Estimated by a model fitted to DFT

According to ML-predicted r2SCAN+rVV10, cubic ZrRh₃(110) covered by cubic ZrN(100) has an interfacial work of separation of 3.29 J/m².

According to ML-predicted r2SCAN+rVV10, Pnnm Zr2Se(110) on Pnma Ni2Si(100) has an interfacial work of separation of 3.9 J/m².

At the ML-predicted r2SCAN+rVV10 level, hexagonal K₃P(101̄0) covered by fcc Ag(100) (remark: this method failed a lab check: work of separation) shows an interfacial work of separation of 0.48 J/m².

At the ML-predicted r2SCAN+rVV10 level, rhombohedral Bi₂GeTe₄(0001) covered by cubic Li₂Se(111) shows an interfacial work of separation of 0.29 J/m².

According to ML-predicted r2SCAN+rVV10, cubic SrF₂(110) covered by bcc Ta(111) (remark: this method failed a lab check: work of separation) has an interfacial work of separation of 1.11 J/m².

According to ML-predicted r2SCAN+rVV10, orthorhombic ScSi(001) covered by hexagonal Pm(0001) has an interfacial work of separation of 2.21 J/m².

At the ML-predicted r2SCAN+rVV10 level, monoclinic TiS₃(101̄) covered by rhombohedral Bi(011̄2) (remark: this method failed a lab check: work of separation) shows an interfacial work of separation of 0.33 J/m².

At the ML-predicted r2SCAN+rVV10 level, wurtz-stannite Cu₂ZnSiS₄(110) covered by orthorhombic Ti₃B₄(001) (remark: this method failed a lab check: work of separation) shows an interfacial work of separation of 1.75 J/m².

According to ML-predicted r2SCAN+rVV10, cubic Li₂Te(111) covered by cubic Ca(110) (remark: this method failed a lab check: work of separation) has an interfacial work of separation of 0.61 J/m².

At the ML-predicted r2SCAN+rVV10 level, tetragonal InBi(102) covered by hexagonal Re(0001) shows an interfacial work of separation of 2.28 J/m².

According to ML-predicted r2SCAN+rVV10, Cmcm YSi(010) on P6/mmm BaAg5(0001) has an interfacial work of separation of 1.68 J/m².

At the ML-predicted r2SCAN+rVV10 level, hexagonal ScTe(101̄1) covered by fcc Pd(110) shows an interfacial work of separation of 3.77 J/m².

At the ML-predicted r2SCAN+rVV10 level, hexagonal TaSi₂(0001) covered by bcc V(111) shows an interfacial work of separation of 4.8 J/m².

According to ML-predicted r2SCAN+rVV10, Sr(001) on Ni2Si(210) (Co2Si structure) (remark: this method has passed no lab check, and failed one on pairs that react) has an interfacial work of separation of 1.87 J/m².

At the ML-predicted r2SCAN+rVV10 level, hexagonal HfB₂(101̄1) covered by bcc Li(110) shows an interfacial work of separation of 2.25 J/m².

At the ML-predicted r2SCAN+rVV10 level, cubic K₂Se(110) covered by bcc W(111) (remark: this method failed a lab check: work of separation) shows an interfacial work of separation of 1.13 J/m².